Formula; Symmetry; Case; Functional; Remark; Result
melt-quenched amorphous Sc2O3-SiO2-La2O3 (30.5 mol% SiO2 and 2.5 mol% La2O3, balance Sc2O3); -; -; ML-r2SCAN; a learned potential made the glass; low-frequency dielectric constant 16.5
amorphous Sb32As14Ge8Se46; -; -; ML-r2SCAN+D3; a learned potential made the glass; ΔEf -0.10 eV atom⁻¹
I41/amd YSi2(001) on Pm-3m BaSnO3(100), fit 3; -; -; ML-r2SCAN+rVV10; this method failed a lab check; ideal work of separation (W_sep) 2.14 J/m^2
interface of GaAsSb (18.75% Sb) with SiGe (6.25% Ge), coherently strained to (110)-oriented InP; -; -; ML-HSE06 + spin-orbit coupling; this method failed a lab check; barrier height for holes going from GaAs0.8125Sb0.1875 to Si0.9375Ge0.0625 0.15 eV
cubic ruthenium(IV) sulfide; Pa-3, #205; Cl-for-S substitution (Cl_S); ML-HSE06; further charges may be stable; trap level Et − Ev (1+/0) 1.46 eV
rhombohedral NaErS2(10-14) slab; R-3m, #166; -; ML-r2SCAN+rVV10; 4f levels left out; IP 5.40 eV
amorphous Al45Si23Y20Hf12 oxynitride with 19% N; -; -; ML-r2SCAN; a learned potential made the glass; low-frequency dielectric constant 11.5
monoclinic C6H5FN2O2; P21/c, #14; -; ML-G0W0 with spin-orbit coupling; -; estimated bandgap energy 5.10 eV
orthorhombic Sc5Rh2Zn3; Cmcm, #63; -; ML-r2SCAN; -; bulk resistivity at room temperature 63 μΩ·cm
tetragonal Ca3Ni4Al2(116) slab; I41/amd, #141; -; ML-r2SCAN; -; vacuum work function 3.20 eV
triclinic AgZn3GaS5; P1, #1; Mg-for-Ga substitution (Mg_Ga); ML-r2SCAN with HSE06 band edges; further charges may be stable; acceptor ionization energy (0/1−) 0.28 eV
FePdO2(BO3); C2/m; -; ML-r2SCAN+U; -; estimated bandgap energy 0.93 eV
AgFeSe2; I-42d; -; ML-r2SCAN and r2SCAN+rVV10; -; clamped-ion dielectric permittivity ε(∞) 10.7
Ru2P on Si(110), with segregated H; -; -; ML-r2SCAN with HSE06 band edges; this method failed a lab check; n-type SBH 0.52 eV
Sc4Hf3Ta4C8; C2/m; -; ML-r2SCAN; -; rigidity modulus 119 GPa
TaO2 (110) [P42/mnm] grown on HfPd3 (100) [Pm-3m]; -; -; ML-r2SCAN+rVV10; this method failed a lab check; ideal work of separation (W_sep) 2.22 J/m^2